Estimates from a network trained on simulations for known or invented materials (not simulated directly)

ML-r2SCAN+rVV10 with HSE06 band edges gives Amm2 BaTiO3(100) on Fm-3m PbS(100) a valence offset (film less substrate) of -2.76 eV.
ML-r2SCAN+rVV10 with HSE06 band edges gives the LaOS(201)/cubic SrZrO3(110) heterojunction, lattice match 2 a valence offset (film less substrate) of 2.34 eV.
ML-r2SCAN+rVV10 with HSE06 band edges predicts that P2/c ZnWO4(110) on Im-3 IrP3(110), fit 2 has a valence offset (film less substrate) of -3.94 eV.
ML-r2SCAN+rVV10 with HSE06 band edges predicts that R-3m SrZrN2(10-14) on R-3m Ba3P2O8(0001) has a valence offset (film less substrate) of 3.56 eV.